Machine-learning estimates, not calculations

* beta-Ga2O3 (C2/m), As on O's site next to P on O's site: ML-predicted HSE06 (remark: shallow levels aren't counted) ε(0/-2) measured down from the conduction band edge 0.64 eV
* baddeleyite (ZrO2), Cl_O substitutional defect as a nearest neighbour of the Fe_Zr substitutional defect: ML-estimated HSE06 binding energy evaluated at the host's own trapped hole's level 0.13 eV